compound, symmetry, system, method, remark, result
MoF4, "P4_2/mnm, #136", -, ML-r2SCAN+U+rVV10, -, hole effective mass 8.3 m_0
RbLiTe, P4/nmm, -, ML-r2SCAN+D4, -, predicted Eg 2.86 eV
Mg2InSbN4, "Pmn2_1, #31", Al_Mg, ML-r2SCAN with HSE06 band edges, further charges may be stable, transition level ε(1+/0) measured from the VBM 2.21 eV
"tetragonal BaO2(001)/hexagonal MoSe2(0001) interface, coincidence cell 2", -, -, ML-r2SCAN+rVV10 with HSE06 band edges, -, valence band offset Ev(film) − Ev(substrate) -0.46 eV
Ag2MnSnSe4, "Pmn2_1, #31", -, ML-r2SCAN+rVV10, -, shear modulus 11.7 GPa
BaZnP14, "Pnma, #62", Sb_P, ML-DD-RSH-CAM, further charges may be stable, transition level ε(0/1−) measured from the VBM 1.79 eV
RhPO4, "C2/m, #12", -, "ML-HSE06, on the structure from r2SCAN+U", -, optical permittivity ε_opt 4.06
Cu(Ge) alloy at 550 K, -, -, ML-DFT (r2SCAN), -, free energy change per solute atom on segregation from the bulk to grain boundaries -0.39 eV
Sc5SiB6Ru4, "Imm2, #44", -, ML-DFT (r2SCAN), -, electron-phonon resistivity at 300 K 69 μΩ·cm
Ti3V3Au2, "R32, #155", -, ML-DFT (r2SCAN), -, plasma energy 1.87 eV
NbFePd4, "Cmmm, #65", -, ML-DFT (r2SCAN), -, plasma energy 4.19 eV
Ni(001) on a cuprite-type Cu2O(111) substrate, -, -, ML-r2SCAN+rVV10, this method failed a lab check, interface separation energy 2.72 J m-2
Ac2PH3, "C2/m, #12", (40-1) surface plane, ML-DFT (r2SCAN), -, valence band maximum below the vacuum level 3.97 eV
RbTaSiS7, "P4/nmm, #129", -, ML-r2SCAN+rVV10, without LO-TO splitting, highest Γ-point phonon frequency 599 cm-1
CaScIO6, "P-31c, #163", "(0001) surface plane, from the bulk band edges", ML-hybrid DFT (HSE06), -, valence band maximum below the vacuum level 6.85 eV
Bi(0001) on a β-YF3-type YF3(010) substrate, -, -, ML-r2SCAN+rVV10 with HSE06 band edges, -, electron Schottky barrier 3.72 eV
Ni3Al, "P4/mbm, #127", (301) surface plane, ML-DFT (r2SCAN), -, r²SCAN adsorption energy of F -1.08 eV
TiVTe3O8, P-1, (010) surface, ML-r2SCAN+U, -, E_surf 0.35 J m-2
LiSnF3, R3m, "(11-20) surface, from the bulk band edges", ML-DFT (r2SCAN), -, valence band maximum below the vacuum level 6.74 eV
La16Po7TeS16, "R3m, #160", -, ML-hybrid DFT (HSE06), -, predicted Eg 1.75 eV
ScNiSb, "F-43m, #216", Sn_Sb, ML-r2SCAN with HSE06 band edges, further charges may be stable, transition level ε(0/1−) measured from the VBM 0.01 eV
ZnCdS2, "Imm2, #44", for T = 300 K, ML-DFT (r2SCAN), -, lattice thermal conductivity κ_pure of isotopically pure material 11.7 W/(m K)
Cs2SiSe3, "P-1, #2", (101) surface plane, an ML model of the study of adsorption in HSE06+D4 (starting from r2SCAN's structures), -, ΔE_ads of C (HSE06-D4) 4.80 eV
Ba2MgIn2P4, "C2/m, #12", (10-1) surface plane, ML-DFT (r2SCAN), -, valence band maximum below the vacuum level 3.90 eV
La7Y9ScAg7Sn2, "I4mm, #107", -, ML-DFT (r2SCAN), -, plasma energy 2.09 eV
ZnSn2GeO5, "P1, #1", -, ML-r2SCAN+rVV10, -, predicted Eg 1.66 eV
KTa(PO4)2, "C2/m, #12", (001) surface plane, ML-r2SCAN+rVV10, -, E_surf 0.33 J m-2
Hg7P6Pd3Au6, "Pm, #6", -, ML-DFT (r2SCAN), -, bulk modulus K 75 GPa
SrMnGe2O6, "C2/c, #15", -, ML-hybrid DFT (HSE06), -, optical permittivity ε_opt 3.29
Fe10MgB3, Fm-3m, (311) surface, ML-DFT (r2SCAN), -, E_surf 2.34 J m-2
amorphous Si67Mg20Y13 oxide, -, -, an ML model of a learned potential, -, density ρ 2.75 g/cc
"melt-quenched amorphous zinc tungsten zirconium oxide (W/(Zn+W+Zr) = 0.25, Zr/(Zn+W+Zr) = 0.11)", -, -, ML-r2SCAN with HSE06's shift, a learned potential made the glass; this method failed a lab check, predicted Tauc band gap 3.94 eV